SiYOxNy glass (Si:Y = 96:4, O:N = 94:6) was studied in ML-r2SCAN (remark: a learned potential made the glass), where its predicted gap with tail states equals 4.3 eV.